Machine-learning estimates for known or invented materials:

When an InxAl1−xSb (x = 0.125)/InxAl1−xAs (x = 0.5625) heterostructure, coherently strained to (001)-oriented InAs is calculated with ML-HSE06 + spin-orbit coupling (remark: this method failed a lab check), the hole barrier from the first layer into the second is 0.45 eV.

When an InxAl1−xAs (x = 0.5)/In0.875Ga0.125As0.1875P0.8125 heterostructure, coherently strained to (001)-oriented In0.75Al0.25As is calculated with ML-HSE06 + spin-orbit coupling (remark: this method failed a lab check), the hole barrier from the first layer into the second is 0.03 eV.